SbP₅ in P2₁/m, #11
functional: ML-DFT-r2SCAN
universal elastic anisotropy index: 4

Mn₂AuPdO₄ in P4/mmm, #123
functional: ML-DFT-r2SCAN
universal elastic anisotropy index: 6

Ba₂Tl₃Sn in Cm, #8
functional: ML-DFT-r2SCAN
universal elastic anisotropy index: 0.7

V3GeB2 in P63/mmc
functional: ML-DFT-r2SCAN
universal elastic anisotropy index: 0.3

La₂Pd₃PtGe₄ in P-4m2, #115
functional: ML-DFT-r2SCAN
universal elastic anisotropy index: 1.0

Sc₃MnBe₄Si₄ in I4₁md, #109
functional: ML-DFT-r2SCAN
universal elastic anisotropy index: 0.16

La₂NiRh₃ in R-3m, #166
functional: ML-DFT-r2SCAN
universal elastic anisotropy index: 0.5

BiRhTeO6 in P-31c
functional: ML-DFT-r2SCAN
universal elastic anisotropy index: 0.6

In₆AlAs₇ in Cm, #8
functional: ML-r2SCAN+rVV10
universal elastic anisotropy index: 0.6

Sr₆RhPdAu₂ in R3, #146
functional: ML-DFT-r2SCAN
universal elastic anisotropy index: 0.19

Sr₂N₄CuGe₃ in P-4m2, #115
functional: ML-DFT-r2SCAN
universal elastic anisotropy index: 0.5

LaY₅Al₆ in P-62m, #189
functional: ML-DFT-r2SCAN
universal elastic anisotropy index: 1.9

Co2AgSn in I41md
functional: ML-DFT-r2SCAN
universal elastic anisotropy index: 1.4

Y₈Bi₂Te₂AsN in P-62m, #189
functional: ML-DFT-r2SCAN
universal elastic anisotropy index: 0.21

PdAl₆Si₂ in P-62m, #189
functional: ML-DFT-r2SCAN
universal elastic anisotropy index: 0.7

ClPtF in R32, #155
functional: ML-DFT-r2SCAN
universal elastic anisotropy index: 2.6

Al2Sn2Te5S2 in Pm
functional: ML-r2SCAN+rVV10
universal elastic anisotropy index: 2.3

Zr₃NiP₂Al₃ in P-62m, #189
functional: ML-DFT-r2SCAN
universal elastic anisotropy index: 0.4

Ca₂LaAl₆ in P6/mmm, #191
functional: ML-DFT-r2SCAN
universal elastic anisotropy index: 0.4

Y₃NiIn₃Sn₂ in P-62m, #189
functional: ML-DFT-r2SCAN
universal elastic anisotropy index: 0.7

MnFe2Hg6O12 in R-3m
functional: ML-r2SCAN+U
universal elastic anisotropy index: 7

BaNb10SnO19 in P-6
functional: ML-DFT-r2SCAN
universal elastic anisotropy index: 0.17

Mg3B7O14 in Cc
functional: ML-r2SCAN+U
universal elastic anisotropy index: 0.25

GeAlSiO₅ in Pnnm, #58
functional: ML-r2SCAN+U
universal elastic anisotropy index: 0.6